Output of a DFT surrogate for real and hypothetical materials (not simulated directly).

We ran ML-r2SCAN with HSE06 band edges on a MoRh3 contact on ZnS(110) (remark: this method failed a lab check) and found that its n-type barrier height is 1.36 eV. We ran ML-r2SCAN with HSE06 band edges on PdIn on Si(110) (remark: this method failed a lab check) and found that its n-type barrier height is 0.64 eV. We ran ML-r2SCAN with HSE06 band edges on a RhSn contact on GaN(000-1) (remark: this method failed a lab check) and found that its n-type barrier height is 1.66 eV. When a PtSi contact on GaN(0001) is calculated with ML-r2SCAN with HSE06 band edges (remark: this method failed a lab check), the n-type barrier height is 1.06 eV. When a NbPtSi contact on 4H-SiC(0001) is calculated with ML-r2SCAN with HSE06 band edges (remark: this method failed a lab check), the n-type barrier height is 1.58 eV. When FeAl on 4H-SiC(000-1) is calculated with ML-r2SCAN with HSE06 band edges (remark: this method failed a lab check), the n-type barrier height is 1.44 eV. We ran ML-r2SCAN with HSE06 band edges on a TiSi contact on diamond(110) (remark: this method failed a lab check) and found that its n-type barrier height is 4.28 eV. We ran ML-r2SCAN with HSE06 band edges on a TiRe contact on diamond(110) (remark: this method failed a lab check) and found that its n-type barrier height is 4.38 eV. We ran ML-r2SCAN with HSE06 band edges on a LaPd3 contact on CdSe(0001) (remark: this method failed a lab check) and found that its n-type barrier height is -0.45 eV. When NbC on CdSe(10-10) is calculated with ML-r2SCAN with HSE06 band edges (remark: this method failed a lab check), the n-type barrier height is -0.18 eV. When a VPt contact on GaAs(110) is calculated with ML-r2SCAN with HSE06 band edges (remark: this method failed a lab check), the n-type barrier height is 0.61 eV. We ran ML-r2SCAN with HSE06 band edges on a TaB contact on CdS(0001) (remark: this method failed a lab check) and found that its n-type barrier height is -0.10 eV. When RuGa on CdTe(001) is calculated with ML-r2SCAN with HSE06 band edges (remark: this method failed a lab check), the n-type barrier height is 0.48 eV. When TiPt8 on ZnO(000-1) is calculated with ML-r2SCAN with HSE06 band edges (remark: this method failed a lab check), the n-type barrier height is 0.30 eV. When an InBi contact on F-terminated diamond(100) is calculated with ML-r2SCAN with HSE06 band edges (remark: this method failed a lab check), the n-type barrier height is 1.26 eV. When a ScRh contact on InP(100) is calculated with ML-r2SCAN with HSE06 band edges (remark: this method failed a lab check), the n-type barrier height is 0.18 eV. We ran ML-r2SCAN with HSE06 band edges on NiSi2 on H-terminated diamond(110) (remark: this method failed a lab check) and found that its n-type barrier height is 4.91 eV. We ran ML-r2SCAN with HSE06 band edges on a Nb4N5 contact on AlN(0001) (remark: this method failed a lab check) and found that its n-type barrier height is 2.92 eV. We ran ML-r2SCAN with HSE06 band edges on a NiAl contact on CdZnTe2(001) (remark: this method failed a lab check) and found that its n-type barrier height is 0.67 eV. When a TaGe2 contact on c-BN(110) is calculated with ML-r2SCAN with HSE06 band edges (remark: this method failed a lab check), the n-type barrier height is 2.80 eV. We ran ML-r2SCAN with HSE06 band edges on HfOs on Si(111) (remark: this method failed a lab check) and found that its n-type barrier height is 0.36 eV. When a Nb3Te contact on InAlP2(001) is calculated with ML-r2SCAN with HSE06 band edges (remark: this method failed a lab check), the n-type barrier height is 1.03 eV. We ran ML-r2SCAN with HSE06 band edges on PtSn on AlGaSb2(110) (remark: this method failed a lab check) and found that its n-type barrier height is 0.48 eV. We ran ML-r2SCAN with HSE06 band edges on a Mo contact on 3C-SiC(110) (remark: this method failed a lab check) and found that its n-type barrier height is 0.45 eV.